TaC (110) (rock salt type) covered by Ag (001) | ML-r2SCAN+rVV10 (remark: this method failed a lab check) | interface separation energy: 2.54 J/m2
ZrO$_{2}$ (001) (tetragonal zirconia structure) covered by Zr (0001) | ML-r2SCAN+rVV10 (remark: this method failed a lab check) | interface separation energy: 2.67 J/m2
CuPd(110) on HfO2(001) (tetragonal zirconia structure) | ML-r2SCAN+rVV10 (remark: this method failed a lab check) | interface separation energy: 1.19 J/m2
LaPO$_{4}$ (010) (monazite type) covered by Ag (111) | ML-r2SCAN+rVV10 (remark: this method failed a lab check) | interface separation energy: 0.49 J/m2
TaSi$_{2}$ (10−11) (C40 type) covered by CuZn (110) | ML-r2SCAN+rVV10 (remark: this method failed a lab check) | interface separation energy: 2.82 J/m2
Nb-ended Nb$_{2}$AlC (0001) (211 MAX type) covered by Ir (111) | ML-r2SCAN+rVV10 (remark: this method failed a lab check) | interface separation energy: 6.32 J/m2
Bi(0001) on WC-ended W2C(110) (ζ-Fe2N structure) | ML-r2SCAN+rVV10 (remark: this method failed a lab check) | interface separation energy: 1.62 J/m2
TaN-ended TaN (11−21) (ε-TaN structure) covered by CuPd (110) | ML-r2SCAN+rVV10 (remark: this method failed a lab check) | interface separation energy: 3.11 J/m2
Sr-ended SrHfO$_{3}$ (101) (orthorhombic perovskite type) covered by TiN (001) | ML-r2SCAN+rVV10 (remark: this method failed a lab check) | interface separation energy: 1.04 J/m2
TiO$_{2}$ (110) (rutile structure) covered by Ti (0001) | ML-r2SCAN+rVV10 (remark: this method failed a lab check) | interface separation energy: 3.63 J/m2
Ta$_{2}$C (01−12) (anti-CdI2 type) covered by RuAl (110) | ML-r2SCAN+rVV10 (remark: this method failed a lab check) | interface separation energy: 3.95 J/m2
Sr(111) on SrF2(110) (fluorite structure) | ML-r2SCAN+rVV10 (remark: this method failed a lab check) | interface separation energy: 0.61 J/m2
C (110) (diamond structure) covered by V (110) | ML-r2SCAN+rVV10 (remark: this method failed a lab check) | interface separation energy: 6.10 J/m2
Co(0001) on IrSi(011) (MnP structure) | ML-r2SCAN+rVV10 (remark: this method failed a lab check) | interface separation energy: 3.66 J/m2
Sc$_{2}$O$_{3}$ (110) (bixbyite type) covered by Ir (111) | ML-r2SCAN+rVV10 (remark: this method failed a lab check) | interface separation energy: 1.48 J/m2
Bi$_{2}$O$_{3}$ (010) (bismite type) covered by Sb (0001) | ML-r2SCAN+rVV10 (remark: this method failed a lab check) | interface separation energy: 0.27 J/m2
Pd(111) on Nb2C(01−12) (anti-CdI2 structure) | ML-r2SCAN+rVV10 (remark: this method failed a lab check) | interface separation energy: 4.24 J/m2
SiO$_{2}$ (001) (α-cristobalite structure) covered by CuZn (110) | ML-r2SCAN+rVV10 (remark: this method failed a lab check) | interface separation energy: 1.56 J/m2
CuZn(110) on Si-ended RuSi(111) (caesium chloride structure) | ML-r2SCAN+rVV10 (remark: this method failed a lab check) | interface separation energy: 2.65 J/m2
Os(0001) on WSi2(001) (molybdenum disilicide structure) | ML-r2SCAN+rVV10 (remark: this method failed a lab check) | interface separation energy: 4.83 J/m2
Tl(0001) on NaCl(001) (rock salt structure) | ML-r2SCAN+rVV10 (remark: this method failed a lab check) | interface separation energy: 0.26 J/m2
Fe(110) on C(110) (diamond structure) | ML-r2SCAN+rVV10 (remark: this method failed a lab check) | interface separation energy: 5.15 J/m2
Be(0001) on HfN(001) (rock salt structure) | ML-r2SCAN+rVV10 (remark: this method failed a lab check) | interface separation energy: 2.77 J/m2
Sb(0001) on Ti-ended Ti2AlN(0001) (211 MAX structure) | ML-r2SCAN+rVV10 (remark: this method failed a lab check) | interface separation energy: 2.17 J/m2
CuAlO$_{2}$ (01−12) (delafossite type) covered by CoAl (110) | ML-r2SCAN+rVV10 (remark: this method failed a lab check) | interface separation energy: 1.40 J/m2
V-ended V$_{3}$Si (111) (A15 type) covered by In (101) | ML-r2SCAN+rVV10 (remark: this method failed a lab check) | interface separation energy: 2.57 J/m2
TiAl-ended Ti$_{3}$AlC (111) (antiperovskite type) covered by Mo (110) | ML-r2SCAN+rVV10 (remark: this method failed a lab check) | interface separation energy: 5.28 J/m2
Mo$_{2}$N (100) (anti-anatase type) covered by TiAl (101) | ML-r2SCAN+rVV10 (remark: this method failed a lab check) | interface separation energy: 3.79 J/m2
Re(0001) on YTaO4(010) (M′-fergusonite structure) | ML-r2SCAN+rVV10 (remark: this method failed a lab check) | interface separation energy: 0.98 J/m2
Pd(111) on MoSi2(101) (molybdenum disilicide structure) | ML-r2SCAN+rVV10 (remark: this method failed a lab check) | interface separation energy: 4.34 J/m2
TiAl-ended Ti$_{3}$AlN (111) (antiperovskite type) covered by Sn (100) | ML-r2SCAN+rVV10 (remark: this method failed a lab check) | interface separation energy: 2.82 J/m2
YVO$_{4}$ (100) (zircon type) covered by NiAl (110) | ML-r2SCAN+rVV10 (remark: this method failed a lab check) | interface separation energy: 0.75 J/m2